| formula | space group | method | bulk over shear modulus |
|---|---|---|---|
| Li2CaI4 | P4_122, #91 | ML-r2SCAN+rVV10 | 2.10 |
| Cu3Au4Ga | I4/mmm | ML-r2SCAN | 6.22 |